# Properties predicted by machine learning for real and hypothetical materials (not calculations)

formula, symmetry, case, theory, remark, result
Zr5TiZn3GeRu2, R3, -, ML-DFT (r2SCAN), -, plasma energy 2.03 eV
triclinic C₁₆H₁₂CaO₁₂(102) slab, P1̄, from the bulk band edges, ML-hybrid DFT (HSE06), -, VBM depth below vacuum 6.87 eV
triclinic Li₂MgSi₃O₈, P1, -, ML-hybrid DFT (HSE06), -, predicted VBM–CBM gap 6.61 eV
triclinic Cu₂₄AsSe₉S₂(011̄) slab, P1, -, an ML model of the study of adsorption in HSE06 (starting from r2SCAN's structures), -, adsorption energy E_ads of OH calculated with the HSE06 hybrid functional 0.86 eV
film of orthorhombic SRO(100) on monoclinic Pd₅B₂(201), -, -, ML-r2SCAN+rVV10, this method failed a lab check, ideal work of separation 2.21 J/m2
tetragonal CaLa₂Pd₃, P4/mmm, -, ML-DFT (r2SCAN), -, predicted VBM–CBM gap 0.00 eV
tetragonal Zn₂GeSiAs₄, I4̄, Nd incorporated on the Ge sublattice, ML-hybrid DFT (HSE06), further charges may be stable; 4f levels left out, E(1+/0) - E_VBM 0.07 eV
"α-Ti₃AlC₂(0001)/rock-salt lutetium nitride (100), lattice match 2", -, -, ML-r2SCAN+rVV10 with HSE06 band edges, this method failed a lab check, electron Schottky barrier -0.15 eV
tetragonal Ca₂Pt₃TaAl₄, P4̄m2, -, ML-DFT (r2SCAN), -, plasma energy 3.61 eV
LaTi3BiO9, R3m, -, ML-DFT (r2SCAN), -, ε∞ (r2SCAN) 6.15
ScBr3, P63/mmc, -, ML-r2SCAN+rVV10, -, valence-band hole effective mass 1.12 m0
trigonal CsMgCrCl₆, P312, -, ML-r2SCAN+U+rVV10, -, valence-band hole effective mass 12.1 m0